Calculated results with some random noise added

Q: What does approximate r2SCAN give for the interstitial Zr atom carrying total charge +4 in HfO2 [Pca21] (polar orthorhombic) (remark: r2SCAN's barrier changed by +0.48 eV from the smaller supercell to the larger, so it may not be converged in the cell's size)?
A: The energy barrier for diffusion (excluding formation) (along [0 0 1]) is 2.55 eV.

Task: estimate the approximate r2SCAN result for migration of interstitial Na in C [Fd-3m] (diamond-cubic, charge +1).
Answer: migration barrier (in all three dimensions) 1.97 eV

Task: estimate the approximate r2SCAN result for interstitial Cl, q = -1 in quartz-type GeO2.
Answer: migration barrier (along [0 0 1]) 0.19 eV

Task: estimate the approximate r2SCAN result for diffusing Zn interstitials in charge state +2 in Si2N2O (orthorhombic).
Answer: activation energy for migration (along [0 0 1]) 0.33 eV

Task: estimate the approximate HSE06 result for the -1 state of mobile interstitial As in WS2 [P63/mmc] (bulk 2H) (remark: In r2SCAN a form with the displaced host atom further from the guest, or the host further rearranged, lies up to 0.3 eV below the lowest compact form).
Answer: migration enthalpy (within the (0 0 1) plane) 1.21 eV

Task: estimate the approximate r2SCAN result for O substituting C and migrating via a C vacancy, q = +2 in 3C-SiC.
Answer: migration energy (in all three dimensions) 4.8 eV

Task: estimate the approximate r2SCAN result for P(i) in the +5 charge state in rhombohedral LaAlO3 (remark: r2SCAN's barrier changed by +0.54 eV from the smaller supercell to the larger, so it may not be converged in the cell's size).
Answer: migration barrier (in all three dimensions) 1.8 eV

Q: What does approximate HSE06 give for Sc(Y) diffusing via V(Y) with charge -3 in bixbyite Y2O3?
A: The activation energy for migration (in all three dimensions) is 2.24 eV.